## RuGeP₃O₁₁ (space group R-3c, No. 167)
ML-r2SCAN results
effective hole mass: 12.3 mₑ

## Sr2CoSbO6 (space group P-1)
ML-r2SCAN+U results
effective hole mass: 1.76 mₑ

## C₁₀H₁₆MoN₆ (space group P-1, No. 2)
ML-r2SCAN+rVV10 results
effective hole mass: 11.3 mₑ

## NH₄MgPO₄ (space group P6₃, No. 173)
ML-r2SCAN results
effective hole mass: 9.2 mₑ

## Ga₄Cd₂SiP₄S₄ (space group P-4, No. 81)
ML-r2SCAN results
effective hole mass: 0.78 mₑ

## C₁₂H₈ClNO₅S (space group P-1, No. 2)
ML-r2SCAN+rVV10 results
effective hole mass: 7.9 mₑ

## RuSnCdO₅ (space group C2/c, No. 15)
ML-r2SCAN results
effective hole mass: 2.50 mₑ

## IrCd₄UO₁₀ (space group I4/mmm, No. 139)
ML-r2SCAN results
effective hole mass: 2.62 mₑ

## Cs7Yb3HfTlF21 (space group Cm)
ML-r2SCAN results
effective hole mass: 29.3 mₑ

## RhTlCs₂F₆ (space group Fm-3m, No. 225)
ML-r2SCAN results
effective hole mass: 15.3 mₑ

## GaCu₂ErBa₂O₇ (space group Ima2, No. 46)
ML-r2SCAN results
effective hole mass: 0.67 mₑ

## In₅YLu₆O₁₈ (space group Cm, No. 8)
ML-r2SCAN results
effective hole mass: 3.5 mₑ

## InMn₂TlCl₆ (space group C2/c, No. 15)
ML-r2SCAN+U+rVV10 results
effective hole mass: 4.3 mₑ

## InRbKCsCl₆ (space group P-1, No. 2)
ML-r2SCAN+rVV10 results
effective hole mass: 10.7 mₑ

## Fr4SnBr6 (space group R-3c)
ML-r2SCAN+rVV10 results
effective hole mass: 4.9 mₑ

## SrH₄Se₃ (space group Pmc2₁, No. 26)
ML-r2SCAN+rVV10 results
effective hole mass: 2.01 mₑ

## Cs3HfIBr6 (space group P4/mbm)
ML-r2SCAN+rVV10 results
effective hole mass: 2.15 mₑ

## Cr₃KS₃ (space group P6₃/m, No. 176)
ML-r2SCAN results
effective hole mass: 8.9 mₑ

## In₁₀CuAgSe₁₆ (space group P-4m2, No. 115)
ML-r2SCAN results
effective hole mass: 1.87 mₑ

## Be2VCrAg2Mo2O12 (space group C2)
ML-r2SCAN+U results
effective hole mass: 6.7 mₑ

## Y₂Ba₂B₁₀O₁₉H₂ (space group Pnma, No. 62)
ML-r2SCAN results
effective hole mass: 11.7 mₑ

## NaZr5N7 (space group Cmcm)
ML-r2SCAN, averaged at 300 K, over all directions results
average effective mass of holes: 1.45 mₑ

## Gd3Ag3As2Se3Cl2O5 (space group P-1)
ML-r2SCAN results
effective hole mass: 1.33 mₑ

## InBeAgBr₄ (space group P2₁/m, No. 11)
ML-r2SCAN+rVV10 results
effective hole mass: 1.16 mₑ